Estimates from a network trained on simulations for materials that may not exist (not simulated directly).

We ran ML-r2SCAN+rVV10 with HSE06 band edges on Fm-3m Ag(111) on C2/m Lu2Si2O7(110) (remark: this method failed a lab check) and found that its Schottky barrier height for electrons is 2.46 eV.
When Fr4Cs2Yb3F15 (space group C2/c) is calculated with ML-hybrid DFT (HSE06), the optical permittivity ε_opt is 2.24.
We ran ML-r2SCAN+rVV10 with HSE06 band edges on the YNi2 (110)/AlP (100) contact (remark: this method failed a lab check) and found that its Schottky barrier height for electrons is 0.71 eV.
We ran ML-DFT (r2SCAN) on Zn3AsSb2(11-20) (space group R3) and found that its specific surface energy is 0.40 J m⁻².
We ran ML-r2SCAN+rVV10 on Li2MgGe3As6 (space group P-4m2) and found that its E_form is -0.27 eV/atom.
We ran ML-r2SCAN and r2SCAN+rVV10 on rubidium lead tribromide (space group Pnma) and found that its static dielectric constant is 12.2.
We ran ML-r2SCAN+rVV10 on Ir3Te8(01-12) (space group R-3) and found that its specific surface energy is 0.82 J m⁻².
We ran ML-r2SCAN+rVV10 with HSE06 band edges on GeSb2Te4 (0001) on top of AlN (11-20) and found that its valence band offset E_v(GeSb2Te4) − E_v(AlN) is 1.76 eV.
When Sc2Te3 (001) on top of SnO (001) is calculated with ML-r2SCAN+rVV10 with HSE06 band edges, the valence band offset E_v(Sc2Te3) − E_v(SnO) is 0.15 eV.
When PbTe2(111) (space group Pn-3m) is calculated with ML-RPBE, the RPBE ΔE_ads(*N) is 2.12 eV.
When Ti29N31 (space group P-1) is calculated with ML-DFT (r2SCAN), the bare plasma frequency ω_pl is 3.94 eV.
When interstitial W in W3Te2Se4 (space group Cm) is calculated with ML-hybrid DFT (HSE06) (remark: further charges may be stable), the E(1+/0) - E_VBM is 0.98 eV.